Formula  Theory  Conduction band step from the substrate to the film [eV]
rhombohedral BaTiF6(11-20)/rhombohedral AlF3(0001) junction  ML-r2SCAN+rVV10 with HSE06 band edges  -3.06
orthorhombic Sr2Nb2O7(010)/cubic GaP(110) junction  ML-r2SCAN+rVV10 with HSE06 band edges  -1.58
Fm-3m PbSe(110) on P42/mnm TiO2(100)  ML-r2SCAN+rVV10 with HSE06 band edges  -0.08
I41/a SrWO4(001) on P3221 SiO2(10-10)  ML-r2SCAN+rVV10 with HSE06 band edges  -1.54
cubic SnF3(100)/monoclinic Ag2SiO3(001) junction  ML-r2SCAN+rVV10 with HSE06 band edges  0.97
Fm-3m NaBr(100) on P42/nmc ZrO2(001), fit 2  ML-r2SCAN+rVV10 with HSE06 band edges  1.04
α-CaF2(110)/tetragonal CuAlS2(110) junction  ML-r2SCAN+rVV10 with HSE06 band edges  1.21
cubic K2SnCl6(111)/orthorhombic ScAlN2(010) [wurtzite (10-10)] junction, coincidence cell 2  ML-r2SCAN+rVV10 with HSE06 band edges  -3.11